Estimates for ideal, clean interfaces

ML-r2SCAN+rVV10 gives the Zr$_{5}$Si$_{3}$ (10$\bar{1}$0)/ZrMo$_{2}$ (110) interface an ideal work of separation of 5.28 J m-2.
ML-r2SCAN+rVV10 predicts that I41md TaAs(103) on P6422 TaSi2(10-10) has an ideal work of separation of 2.48 J m-2.
ML-r2SCAN+rVV10 predicts that the Nb$_{2}$O$_{5}$ (110) (B-type pentoxide type)–Ba (110) interface (remark: this method failed a lab check: a work of adhesion's change between two substrates) has an ideal work of separation of 2.16 J m-2.
ML-r2SCAN+rVV10 predicts that the Nb$_{3}$B$_{2}$ (100)/BiOI (001) interface (remark: this method failed a lab check: work of separation) has an ideal work of separation of 1.01 J m-2.
ML-r2SCAN+rVV10 predicts that P63/mmc Zn(0001) on P212121 BeO2H2(001) (remark: this method failed a lab check: work of separation) has an ideal work of separation of 0.31 J m-2.
ML-r2SCAN+rVV10 predicts that the hexagonal NbN (10$\bar{1}$2)/NbIr (100) interface has an ideal work of separation of 5.16 J m-2.
ML-r2SCAN+rVV10 gives the Ti$_{2}$InN (10$\bar{1}$0)/HfH$_{2}$ (112) interface an ideal work of separation of 1.23 J m-2.
ML-r2SCAN+rVV10 predicts that the RbTmO$_{2}$ (0001)/Sr$_{2}$PdO$_{3}$ (001) interface has an ideal work of separation of 0.31 J m-2.
ML-r2SCAN+rVV10 gives the Ti$_{2}$N (111)/FeSn (10$\bar{1}$0) interface an ideal work of separation of 2.67 J m-2.
ML-r2SCAN+rVV10 predicts that the LaNi$_{2}$ (110)/ScF$_{3}$ (110) interface (remark: this method failed a lab check: work of separation) has an ideal work of separation of 1.08 J m-2.
ML-r2SCAN+rVV10 gives the CuInS$_{2}$ (110)/BiFeO$_{3}$ (11$\bar{2}$0) interface an ideal work of separation of 1.28 J m-2.
ML-r2SCAN+rVV10 gives the Li (100)/BaBr$_{2}$ (100) interface (remark: this method failed a lab check: work of separation) an ideal work of separation of 0.42 J m-2.